Estimates for ideal, clean interfaces

ML-r²SCAN+rVV10 run on cubic Ge(110) on top of tetragonal GeO2(101) finished: work of separation per unit area = 1.47 J/m^2
ML-r²SCAN+rVV10 run on Pm-3m ScPt3(111) on P42/mnm SnO2(101) (remark: this method failed a lab check: work of separation) finished: work of separation per unit area = 2.78 J/m^2